Machine-learning estimates, not calculations

silver(111) deposited on zinc metatitanate (10-14) by estimated r2SCAN+rVV10 (remark: this method failed a lab check: work of separation) => work of separation per unit area 0.74 J/m^2